At the ML-r2SCAN level, a (110)-oriented surface of CTa (space group Fm-3m) shows a work function Φ of 3.69 eV.